CaCu2Zn3 (C2)
functional: ML-DFT-r2SCAN
room-temperature resistivity: 16.3 μΩ-cm

orthorhombic copper monotelluride (Cmcm)
functional: ML-DFT-r2SCAN
room-temperature resistivity: 31.9 μΩ-cm

orthorhombic Ca3Mg7TiAl2Rh3 (Immm)
functional: ML-DFT-r2SCAN
room-temperature resistivity: 40.4 μΩ-cm

trigonal dimolybdenum carbide (P-3m1)
functional: ML-DFT-r2SCAN
room-temperature resistivity: 19.0 μΩ-cm

Ba7SrSn16Ir2Pt14 (Cmm2)
functional: ML-DFT-r2SCAN
room-temperature resistivity: 52 μΩ-cm

WB (I41/amd)
functional: ML-DFT-r2SCAN
room-temperature resistivity: 15.0 μΩ-cm

tetragonal MgCu6Ge2 (P4/mmm)
functional: ML-DFT-PBEsol
room-temperature resistivity: 9.4 μΩ-cm

orthorhombic Hf16Zn3ReC16 (Pca2_1)
functional: ML-DFT-r2SCAN
room-temperature resistivity: 44.4 μΩ-cm

orthorhombic DyOsB4 (Pbam)
functional: ML-DFT-r2SCAN
room-temperature resistivity: 37.4 μΩ-cm

orthorhombic YPdAl (Pnma)
functional: ML-DFT-r2SCAN
room-temperature resistivity: 34.0 μΩ-cm

tetragonal KRh2Sb2 (P4/nmm)
functional: ML-PBEsol with spin–orbit coupling
room-temperature resistivity: 48 μΩ-cm

rhombohedral Ba2Ho6AgIr4 (R3m)
functional: ML-DFT-r2SCAN
room-temperature resistivity: 48 μΩ-cm

Pd4BiSe (Imma)
functional: ML-DFT-r2SCAN
room-temperature resistivity: 48 μΩ-cm

Pr3Al2Sn3Te2S4 (C2/c)
functional: ML-DFT-r2SCAN
room-temperature resistivity: 62 μΩ-cm

tetragonal RhPt9Cu2 (P4/mmm)
functional: ML-DFT-PBEsol
room-temperature resistivity: 19.3 μΩ-cm

tetragonal LaHfSb (I4/mmm)
functional: ML-DFT-r2SCAN
room-temperature resistivity: 53 μΩ-cm

cubic SrMgGa4 (F-43m)
functional: ML-DFT-r2SCAN
room-temperature resistivity: 23.5 μΩ-cm

ErCo2B2 (I4/mmm)
functional: ML-DFT-r2SCAN
room-temperature resistivity: 11.9 μΩ-cm

hexagonal Sc7As3 (P6_3mc)
functional: ML-DFT-r2SCAN
room-temperature resistivity: 184 μΩ-cm

Cu15Ge4 (I-43d)
functional: ML-DFT-r2SCAN
room-temperature resistivity: 19.3 μΩ-cm

rhombohedral Ta2Sn3Ge3B2 (R-3m)
functional: ML-DFT-PBEsol
room-temperature resistivity: 20.6 μΩ-cm

rhombohedral Mn5Al3V10Au6 (R3)
functional: ML-DFT-r2SCAN
room-temperature resistivity: 100 μΩ-cm

cubic Cu2Zn (Fm-3m)
functional: ML-DFT-PBEsol
room-temperature resistivity: 3.98 μΩ-cm

Mn2Ga2Si (P-3m1)
functional: ML-DFT-PBEsol
room-temperature resistivity: 34.5 μΩ-cm